crystal, functional, remark, ideal work of separation [J/m^2]
MoO2Cl2 bilayer, ML-r2SCAN+rVV10, this method failed a lab check, 0.199